RhAsS (space group P213); ML-r2SCAN; maximum effective transverse piezoelectric coefficient e31,f 0.15 C m⁻²
AlBaCl5 (space group P2_12_12_1); ML-r2SCAN; maximum effective transverse piezoelectric coefficient e31,f 0.11 C m⁻²
AlGaCaTe4 (space group I-4); ML-r2SCAN+rVV10 and r2SCAN; maximum effective transverse piezoelectric coefficient e31,f 0.6 C m⁻²
ordered CaTe0.2S0.8 (space group I4); ML-r2SCAN+rVV10 and r2SCAN; maximum effective transverse piezoelectric coefficient e31,f 0.09 C m⁻²
TiCoLi4O6 (space group C2); ML-r2SCAN+U and HSE06; maximum effective transverse piezoelectric coefficient e31,f 0.5 C m⁻²
MgCaBaAs2 (space group Cmc2_1); ML-r2SCAN+rVV10 and r2SCAN; maximum effective transverse piezoelectric coefficient e31,f 0.7 C m⁻²
Ni4B6O12S (space group P2_1); ML-r2SCAN; maximum effective transverse piezoelectric coefficient e31,f 0.8 C m⁻²
Sc2Cu2O5 (space group Pna2_1); ML-r2SCAN and HSE06; maximum effective transverse piezoelectric coefficient e31,f 0.06 C m⁻²
YInO3 (space group R3m); ML-r2SCAN; maximum effective transverse piezoelectric coefficient e31,f 0.16 C m⁻²
ZnCaTe2 (space group P-4m2); ML-r2SCAN+rVV10 and r2SCAN; maximum effective transverse piezoelectric coefficient e31,f 0.36 C m⁻²
MgSb2 (space group Pna21); ML-r2SCAN; maximum effective transverse piezoelectric coefficient e31,f 0.09 C m⁻²
GaCdAsO (space group R3m); ML-r2SCAN+rVV10 and r2SCAN; maximum effective transverse piezoelectric coefficient e31,f 0.4 C m⁻²
ZnHgFe4O8 (space group F-43m); ML-r2SCAN+U and HSE06; maximum effective transverse piezoelectric coefficient e31,f 0.21 C m⁻²
TaGd3Sr3Si2O14 (space group P2); ML-r2SCAN; maximum effective transverse piezoelectric coefficient e31,f 0.6 C m⁻²
ordered Hg0.5Zn0.5Se (space group Pna2_1); ML-r2SCAN; maximum effective transverse piezoelectric coefficient e31,f 0.31 C m⁻²
NbGa3Zn3Ge2O14 (space group P321); ML-r2SCAN; maximum effective transverse piezoelectric coefficient e31,f 0.6 C m⁻²
Rh2Ca3O6 (space group Pmc2_1); ML-r2SCAN; maximum effective transverse piezoelectric coefficient e31,f 0.9 C m⁻²
ZnCdMg2S4 (space group I-42m); ML-r2SCAN; maximum effective transverse piezoelectric coefficient e31,f 0.29 C m⁻²
Ga4Te3S (space group P63mc); ML-r2SCAN+rVV10 and r2SCAN; maximum effective transverse piezoelectric coefficient e31,f 0.05 C m⁻²
SbAlO3 (space group Cc); ML-r2SCAN+rVV10 and r2SCAN; maximum effective transverse piezoelectric coefficient e31,f 1.1 C m⁻²
Sm2Ca3O6 (space group Pmc2_1); ML-r2SCAN; maximum effective transverse piezoelectric coefficient e31,f 0.6 C m⁻²
Zn2Ge2AsP3 (space group C2); ML-r2SCAN; maximum effective transverse piezoelectric coefficient e31,f 0.12 C m⁻²
ZnCaSrSb2 (space group Cmc2_1); ML-r2SCAN+rVV10 and r2SCAN; maximum effective transverse piezoelectric coefficient e31,f 0.9 C m⁻²
Ba2TaSe9P2F (space group P2_1); ML-r2SCAN; maximum effective transverse piezoelectric coefficient e31,f 0.14 C m⁻²
Li4As6O12S (space group I-43m); ML-r2SCAN; maximum effective transverse piezoelectric coefficient e31,f 0.25 C m⁻²
TiAlSr2C2O9F (space group P1); ML-r2SCAN; maximum effective transverse piezoelectric coefficient e31,f 0.4 C m⁻²
PbRuNi4O8 (space group F-43m); ML-r2SCAN+U and HSE06; maximum effective transverse piezoelectric coefficient e31,f 0.5 C m⁻²
Ga2MnSe2S2 (space group C2); ML-r2SCAN; maximum effective transverse piezoelectric coefficient e31,f 0.16 C m⁻²
Ag4HfS4 (space group I-42m); ML-r2SCAN+rVV10 and r2SCAN; maximum effective transverse piezoelectric coefficient e31,f 0.36 C m⁻²
W3La2O12 (space group P-42_1m); ML-r2SCAN+U and HSE06; maximum effective transverse piezoelectric coefficient e31,f 0.14 C m⁻²
Y3Bi13O24 (space group C2); ML-r2SCAN and HSE06; maximum effective transverse piezoelectric coefficient e31,f 0.7 C m⁻²